Properties predicted by machine learning for possibly hypothetical materials (not calculations):

Calculations on RbPF₄ (space group Cm, monoclinic) with ML-DFT (r2SCAN) yield a largest electromechanical coupling k_t² of 6.44 %.